Surrogate-model predictions

| compound | space group | case | theory | result |
|---|---|---|---|---|
| 3C-SiC | F-43m | Cl_C-Pd_C pair | surrogate HSE06 | binding energy of the complex formed via Cl_C(+2) + Pd_C(-1) → Cl_C–Pd_C(+1) 1.98 eV |
| rhombohedral perovskite LaAlO3 | - | In_Al-Li_La pair | ML-predicted HSE06 | complex binding energy with E_F at mid-gap 0.26 eV |